Estimates from a network trained on simulations for materials that may not exist (not simulated directly).

[ML-r2SCAN+U] W(SbO4)F (space group C2/c, no. 15) (remark: without LO-TO splitting): ω_max(Γ) = 991 1/cm
[ML-DFT-r2SCAN] LiCuMg11Zn15Te27 (space group R3m): predicted energy band gap = 1.73 eV
[ML-r2SCAN+rVV10] Ti (0001) in contact with MgSiN2 (100) (remark: this method failed a lab check): separation work = 3.39 J m-2
[ML-DFT-r2SCAN] Co2OsGe4 (space group I4122): free-carrier plasma frequency = 1.77 eV
[ML-HSE06 with spin–orbit coupling] In0.375Al0.25Ga0.375Sb/AlxGa1−xSb (x = 0.75) heterojunction, (001) orientation, at the in-plane lattice constant of InAs0.875Sb0.125 (remark: this method failed a lab check): VBM of In0.375Al0.25Ga0.375Sb relative to Al0.75Ga0.25Sb = 0.33 eV
[ML-r2SCAN+rVV10] C10H10Br2N2Se3 (space group P-1, no. 2): mh* = 4.6 mₑ
[ML-r2SCAN with HSE06's shift] amorphous As6Ti94 (remark: a learned potential made the glass; this method failed a lab check): predicted Tauc gap energy ET = 2.88 eV
[ML-DFT-r2SCAN] amorphous Si53H20N18B9 at 1.971 g/cm³ (remark: a learned potential made the glass): static relative permittivity = 10.7
[ML-DFT-r2SCAN] TiPdGe/Si (111) stack, with S segregation: interface energy = 0.24 J m-2
[ML-DFT-r2SCAN] CaCo2AsN (space group Cmcm): ΔHf = -0.54 eV/atom
[ML-DFT-r2SCAN] MnCr2Te4(111) surface (space group C2/m, no. 12): E_vac − E_VBM = 4.96 eV
[ML-DFT-r2SCAN] KSb(PO4)2 (space group P-3, no. 147): effective mass of electrons = 1.16 mₑ
[ML-DFT-r2SCAN] Rh2Ag(11-20) surface (space group P-3m1, no. 164): workfunction = 4.61 eV
[ML-DFT-r2SCAN] Mg6RhIn (space group R-3m, no. 166): room-temperature resistivity = 13.0 μΩ·cm
[ML-r2SCAN+rVV10] BaRa3Sr4Nd4Sb4O24 (space group F-43m, no. 216): average lattice thermal conductivity κL at room temperature without isotope scattering (Boltzmann transport equation, r2SCAN) = 1.45 W/mK
[ML-r2SCAN+rVV10 with HSE06 band edges] BaAg2GeSe4 (space group I222, no. 23), Sn replacing Ge (remark: further charges may be stable): trap level Et − Ev (0/-1) = 0.77 eV